Machine-learning estimates, not calculations

- Pnma SrCO3(101) on Pna21 CdP2(010): estimated r2SCAN+rVV10 ideal work of separation (W_sep) 0.55 J m⁻²
- film of Mo3B2(110) [P4/mbm] on magnesium tungstate (010) [P2/c]: estimated r2SCAN+rVV10 (remark: this method failed a lab check: work of separation) ideal work of separation (W_sep) 1.23 J m⁻²
- film of vanadium aluminum carbide (0001) [P63/mmc] on ThIr5(10-10) [P6/mmm]: estimated r2SCAN+rVV10 ideal work of separation (W_sep) 5.54 J m⁻²
- film of iridium(111) [Fm-3m] on zinc antimonate (101) [P42/mnm]: estimated r2SCAN+rVV10 (remark: this method failed a lab check: work of separation) ideal work of separation (W_sep) 1.5 J m⁻²
- film of YPt2(110) [Fd-3m] on RbLaS2(10-14) [R-3m]: estimated r2SCAN+rVV10 (remark: this method failed a lab check: work of separation) ideal work of separation (W_sep) 1.26 J m⁻²
- film of RbTbSe2(10-14) [R-3m] on RbPrSe2(10-14) [R-3m]: estimated r2SCAN+rVV10 ideal work of separation (W_sep) 0.98 J m⁻²
- film of dicobalt boride (110) [I4/mcm] on PtSb(10-10) [P63/mmc]: estimated r2SCAN+rVV10 ideal work of separation (W_sep) 3.08 J m⁻²
- film of barium indate (100) [Ima2] on cadmium sulfide (110) [F-43m]: estimated r2SCAN+rVV10 ideal work of separation (W_sep) 1.56 J m⁻²
- film of beryllium oxide (10-10) [P63mc] on gold(I) iodide (001) [P42/ncm]: estimated r2SCAN+rVV10 ideal work of separation (W_sep) 0.28 J m⁻²
- Fd-3m TiW(111) [bcc (111)] on Fd-3m LuIr2(111): estimated r2SCAN+rVV10 ideal work of separation (W_sep) 4.96 J m⁻²
- CuZn(110)/cadmium fluoride (111) interface: estimated r2SCAN+rVV10 (remark: this method failed a lab check: a work of adhesion's change between two substrates) separation work 0.69 J m⁻²
- R-3m NaErS2(10-14) on Cmc21 K2Se3(010): estimated r2SCAN+rVV10 ideal work of separation (W_sep) 0.56 J m⁻²
- film of nickel monoaluminide (111) [Pm-3m] on RbDyS2(0001) [R-3m]: estimated r2SCAN+rVV10 (remark: this method failed a lab check: work of separation) ideal work of separation (W_sep) 0.4 J m⁻²
- tungsten(110)/barium fluoride (110) interface: estimated r2SCAN+rVV10 (remark: this method failed a lab check: a work of adhesion's change between two substrates) separation work 0.61 J m⁻²
- film of Ru2Si(001) [Pnma] on Cu3Al(001) [Pmmn]: estimated r2SCAN+rVV10 ideal work of separation (W_sep) 3.96 J m⁻²
- film of niobium gallium carbide (0001) [P63/mmc] on calcium stannate (001) [Pnma]: estimated r2SCAN+rVV10 (remark: this method failed a lab check: work of separation) ideal work of separation (W_sep) 3.91 J m⁻²
- R-3m Sb2Te3(0001) on Fm-3m CsF(110): estimated r2SCAN+rVV10 ideal work of separation (W_sep) 0.21 J m⁻²
- film of nickel antimonide (10-11) [P63/mmc] on Cu3Au(100) [Pm-3m]: estimated r2SCAN+rVV10 ideal work of separation (W_sep) 2.81 J m⁻²
- P4/mbm Hf3Si2(100) on P42/mnm GeO2(100): estimated r2SCAN+rVV10 (remark: this method failed a lab check: work of separation) ideal work of separation (W_sep) 2.81 J m⁻²
- Pnnm PtGe2(101) on P4/nmm BaHfN2(001): estimated r2SCAN+rVV10 (remark: this method failed a lab check: work of separation) ideal work of separation (W_sep) 0.98 J m⁻²
- calcium(111)/TaN-terminated ε-TaN-structured tantalum nitride (11−21) interface: estimated r2SCAN+rVV10 (remark: this method has passed no lab check, and failed one on pairs that react) separation work 2.22 J m⁻²
- film of Zr3Ge(100) [P42/n] on iron diphosphide (101) [Pnnm]: estimated r2SCAN+rVV10 (remark: this method failed a lab check: work of separation) ideal work of separation (W_sep) 4.25 J m⁻²
- film of Pd3B(010) [Pnma] on SrPd5(0001) [P6/mmm]: estimated r2SCAN+rVV10 ideal work of separation (W_sep) 2.94 J m⁻²
- film of Ni3Ge(110) [Pm-3m] on titanium disilicide (111) [Fddd]: estimated r2SCAN+rVV10 ideal work of separation (W_sep) 4.14 J m⁻²